Please note that all values here are machine-learned estimates of the indicated method's results, not actual calculations or measurements. Some random noise has been added.

Method: surrogate HSE06; property: interstitial-to-cluster binding energy; structure: an extra N atom between lattice sites trapped by a complex of one vacancy and two Mg on adjoining lattice sites in Si (remark: all defects neutral); value: about 3.9 eV.
In surrogate HSE06, the neutral complex binding energy associated with an extra C atom between lattice sites in the first coordination shell of a substitutional Ba atom in silicon is 1.6 eV.
In the case of one Sc atom in place of a host Ge atom with interstitial W as its nearest neighbour in SiGe (F-43m) (remark: all defects neutral), the defect-pair binding energy from surrogate HSE06 is 1.8 eV.
Next is the 1NN complex of Ga on the Si sublattice with an interstitial Nb atom in SiGe, ordered as zinc blende (the real alloy is random), where surrogate HSE06 puts the binding energy (cost of moving the two defects far apart, all species neutral) at about 1.4 eV.
For the interstitial binding energy (relative to the existing neutral cluster and a distant neutral interstitial, positive if bound) of the B_i defect trapped by a vacancy decorated with four B on adjacent substitutional sites in Si (Fd-3m), surrogate HSE06 yields about 4.1 eV.
System: an extra Ag atom between lattice sites trapped by the vacancy-centred N3V cluster in germanium (remark: all defects neutral); functional: surrogate HSE06; binding energy of the added interstitial: 2.82 eV.
For a system consisting of the vacancy-centred Al3V cluster in Si (Fd-3m) with one Co atom in an interstitial position attached, the surrogate HSE06 capture energy (drop in energy on adding one neutral interstitial to the neutral cluster) is about 2.38 eV.
Result for an extra Pd atom between lattice sites paired with substitutional Bi on the Si site at nearest-neighbour distance in SiGe, ordered as zinc blende (the real alloy is random) (remark: all defects neutral), surrogate HSE06 level, defect-defect binding energy: 0.1 eV.
For Si (Fd-3m) containing an extra Pd atom between lattice sites and O at an interstitial site as nearest neighbours, the surrogate HSE06 binding energy (drop in energy from two distant neutral defects to one neutral pair) is about 0.6 eV.
Using surrogate HSE06, we find that the neutral-pair binding energy (positive when the pair is more stable than its separate neutral parts) for an extra Ta atom between lattice sites and substitutional Cu on the Ge site on neighbouring sites in Ge (Fd-3m) is 2.0 eV.
Note that the surrogate HSE06 incremental binding energy (separate cluster and interstitial minus the combined complex, all neutral) for the Al3V cluster in Ge after capturing Pt at an interstitial site is 4.2 eV.
The stepwise interstitial binding energy obtained with surrogate HSE06 for a vacancy with three Be on neighbouring lattice sites in germanium with the B interstitial attached (remark: all defects neutral) is about 2.9 eV.
For reference, the surrogate HSE06 pair binding strength (energy by which the neutral pair lies below its separate neutral constituents) for the Ag interstitial directly beside a substitutional B atom in Ge (Fd-3m) is 1.1 eV.
Going by surrogate HSE06, the binding energy (neutral pair relative to its separate neutral parts, positive if bound) for a complex of N substituting for Ge and Ti substituting for Ge at nearest-neighbour separation in Ge (Fd-3m) should be 2.2 eV.
The table lists the surrogate HSE06 neutral binding energy (referenced to the two isolated neutral defects, positive if pairing is favoured) for substitutional Hf in the first coordination shell of the Pt_Si substitutional defect in Si (Fd-3m) as 1.83 eV.
